Within ML-DFT-HSE06, Tl2GeSe4 [P2_1/c] is found to have a predicted VBM–CBM gap of 1.92 eV. K5AuP2 [P6_3/mmc] was studied in ML-DFT-HSE06, where its predicted VBM–CBM gap equals 1.13 eV. Within ML-DFT-HSE06, Pd3As2Se4 [Pbca] is found to have a predicted VBM–CBM gap of 0.56 eV. CrGeTiO6 [P4_2nm] was studied in ML-DFT-HSE06, where its predicted VBM–CBM gap equals 1.84 eV. Within ML-DFT-HSE06, Ba4Mg2MnO10 [Cmce] is found to have a predicted VBM–CBM gap of 1.54 eV. Within ML-DFT-HSE06, CsKIF6 [Cm] is found to have a predicted VBM–CBM gap of 3.32 eV. Within ML-HSE06+D3, BiCuAs2Se6 [P-31c] is found to have a predicted VBM–CBM gap of 0.90 eV. Within ML-DFT-HSE06, Y2AgNiO5 [Pna2_1] is found to have a predicted VBM–CBM gap of 1.37 eV.